Neural-network predictions for real and hypothetical materials (not first-principles results).

Task: estimate the ML-DFT-r2SCAN result for Ti2Ge3Si (space group Pmma).
Answer: Drude plasma energy (maximum over directions) 3.48 eV

Q: What does ML-DFT-r2SCAN give for Ca4Zr3TaN8 (space group R-3m)?
A: The C12 is 91 GPa.

Task: estimate the ML-DFT-r2SCAN result for monoclinic Ag₂Y₂FeS₅ (space group No. 11).
Answer: E(lowest non-FM order) − E(FM) -60 meV per magnetic atom

Task: estimate the ML-DFT-r2SCAN result for tetragonal HfMnPt₂ (space group No. 123).
Answer: L* 77.8

Task: estimate the ML-r²SCAN+rVV10 result for melt-quenched amorphous Hf–C–N–H (40 at.% Hf, 46 at.% C, 3 at.% N and 11 at.% H, 2.309 g/cc) (remark: a learned potential made the glass; the potential biases the coordination).
Answer: average coordination number 4.7

Q: What does ML-DFT-r2SCAN give for monoclinic Ca₂Ga₂Fe₄Ni₅Au₃ (space group No. 8)?
A: The root-mean-square Fermi velocity is 3.64 ×10⁵ m/s.

Q: What does ML-DFT-r2SCAN give for Ba6InPd3Au8 (space group C2/m) (remark: probably metallic, and in good metals electrons carry most of the heat)?
A: The minimum lattice thermal conductivity κ_min is 0.332 W m-1 K-1.

Q: What does ML-r²SCAN+rVV10 shifted to the HSE06 gap give for monoclinic Se₂F₂ (space group No. 12)?
A: The zero-frequency electronic birefringence Δn(0) is 0.73.